Task: estimate the ML-r²SCAN result for Tb5Ru19P12 (P-62m).
Answer: formation energy from the elements -0.93 eV per atom

Task: estimate the ML-r²SCAN result for InSbSe (No. 156).
Answer: formation energy from the elements -0.40 eV per atom

Task: estimate the ML-r²SCAN+rVV10 result for LiYC6Hg2 (No. 11).
Answer: formation energy from the elements -0.19 eV per atom

Q: What does ML-r²SCANh give for CrTi15S32 (No. 166)?
A: The formation energy from the elements is -1.47 eV per atom.

Task: estimate the ML-r²SCAN result for LiCu2AlO4 (No. 65).
Answer: formation energy from the elements -1.78 eV per atom

Task: estimate the ML-r²SCAN result for V3GaP8 (No. 191).
Answer: formation energy from the elements -0.39 eV per atom

Task: estimate the ML-GGA-PBEsol result for Ca12Ti3O16(OH)4 (No. 112).
Answer: formation energy from the elements -2.79 eV per atom

Q: What does ML-r²SCAN give for CsEu(NH2)3 (C2/c)?
A: The formation energy from the elements is -0.58 eV per atom.

Task: estimate the ML-r²SCAN result for fluorite ThO2.
Answer: formation energy from the elements -3.92 eV per atom

Q: What does ML-r²SCAN give for K2CaSnO4 (Pmn21)?
A: The formation energy from the elements is -2.09 eV per atom.

Q: What does ML-r²SCAN give for BaFeSn (No. 107)?
A: The formation energy from the elements is -0.16 eV per atom.

Q: What does ML-r²SCAN give for In4GaSn (No. 123)?
A: The formation energy from the elements is 0.09 eV per atom.